Estimated by a model fitted to DFT

Compound & Space group & System & Functional & Result \\
\hline
2H-MoS2 & P63/mmc & Li on Mo's site next to Si on S's site & estimated HSE06 hybrid DFT & binding energy (positive if they attract) (Li_Mo(-2) + Si_S(0) → Li_Mo–Si_S(-2)) 1.23 eV \\
4H-CSi & P6$_{3}$mc & As hopping between interstitial positions, singly positive & ML-predicted HSE06 hybrid DFT & migration barrier 2 eV \\